ML-r²SCAN gives orthorhombic CrGdNa10Sb4 (Fmm2) an energy advantage of parallel spin alignment over the best alternative arrangement of -4 meV per magnetic atom.